Approximate values from a learned model for known or invented materials (not calculations)

At the ML-HSE06 hybrid DFT level, MnSi₂Os₃O₁₂ (Amm2) shows a predicted band-gap energy of 0.34 eV.

At the ML-HSE06 hybrid DFT level, Zn₂SiS₄ (Fddd) shows a predicted band-gap energy of 3.76 eV.

At the ML-HSE06 hybrid DFT level, lanthanum bismuth selenide (La₅BiSe₄) (Immm) shows a predicted band-gap energy of 0.00 eV.

According to an ML model of an optimally tuned hybrid with spin-orbit coupling, MgHgSi2P4 (I-4) has a predicted band-gap energy of 2.22 eV.